Q: What does ML-r²SCAN+rVV10 give for cubic LaPd3 (100) deposited on cubic Nb3Ge (100) (remark: this method failed a lab check)?
A: The W_sep is 4.15 J m-2.